# Machine-learning estimates for real and hypothetical materials

We ran ML-r²SCAN on a neutral missing Sb atom in Ba4GaSbO8 in #65 (antimony chemical potential at its upper limit) and found that its E_form is 9.84 eV. We ran ML-r2SCAN+rVV10 on a neutral missing Ca atom in intermetallic Ca2Ag3Sn4 in #69 (calcium chemical potential at its upper limit) and found that its E_form is 2.53 eV.